Values estimated by a neural network for possibly hypothetical materials (not simulated directly)

According to ML-r2SCAN+rVV10, C15H12Br2Ba2 in C2/c has a hole mass of 4 m_e. According to ML-HSE06 hybrid DFT, F on Se's site in CuMg2AlSe4 in I-42m (remark: further charges may be stable) has a transition level above valence band (+1/0) of 2.0 eV. At the ML-r2SCAN meta-GGA level, the (101) surface of HgIn2GeN4 in I-42m shows a work function of 5.1 eV. At the ML-r2SCAN meta-GGA level, Li2Cu3Ni8Mo3N4 in Amm2 shows a bulk modulus of 200 GPa. At the ML-r2SCAN+rVV10 with HSE06 band edges level, AlF3 (01-12)/ferroelectric orthorhombic HfO2 (110) shows a valence offset (film less substrate) of -4.5 eV. According to ML-r2SCAN+rVV10, a film of HoRh (110) on BAs (110) (remark: this method failed a lab check) has a work of separation of 2.5 J/m². At the ML-r2SCAN meta-GGA level, the neutral Mg vacancy (VMg) in CaMgTi2O6 in Pmc21 (Mg-rich) shows a formation energy of 8.7 eV. According to ML-r2SCAN+U, AgAlTi2O6 in C2/m (at 300 K) has an isotopically pure lattice thermal conductivity of 4 W/(m K). According to ML-r2SCAN meta-GGA, the (331) surface of La2Ir in Fm-3m has a surface energy of 0.7 J/m². According to ML-r2SCAN with HSE06 band edges, InP (001) covered by Rh2P (remark: this method failed a lab check) has an electron barrier of 0.4 eV. At the ML-r2SCAN+rVV10 level, a Cd (0001) coating on YVO4 (110) (remark: this method failed a lab check) shows a work of separation of 0.4 J/m². According to ML-r2SCAN+rVV10, melt-quenched amorphous hafnium silicon aluminum oxide (Hf0.57Si0.24Al0.19O1.905) (remark: a learned potential made the glass) has a Young's modulus of 125 GPa.